Machine-learning estimates, not calculations

Within ML-r2SCAN+rVV10, a cubic Mo3Ga (100)/monoclinic NdS2 (100) stack (remark: this method failed a lab check: work of separation) is found to have a work of separation per unit area of 1.96 J m⁻².
Within ML-r2SCAN+rVV10, a body-centered cubic Mo (111)/cubic HfW2 (100) stack is found to have a work of separation per unit area of 5.04 J m⁻².